Task: estimate the ML-r²SCAN result for dilute-limit Pt incorporation in cubic Mn (No. 217).
Answer: solution enthalpy referenced to the pure solute element -1.4 eV

Q: What does ML-r2SCAN with HSE06's shift give for amorphous Al0.65Ca0.35O1.325 (remark: a learned potential made the glass; this method failed a lab check)?
A: The predicted optical gap E_opt from Tauc extrapolation is 5.4 eV.

Task: estimate the ML-r2SCAN+rVV10 with HSE06 band edges result for an I atom occupying a S lattice site in orthorhombic GeS2 (No. 43) (remark: further charges may be stable).
Answer: (+1/0) donor level above the valence band 2.0 eV

Task: estimate the ML-HSE result for a Ge atom occupying a Bi lattice site in trigonal BaBi2O6 (No. 162) (remark: further charges may be stable).
Answer: (0/-1) acceptor level above the valence band 1.4 eV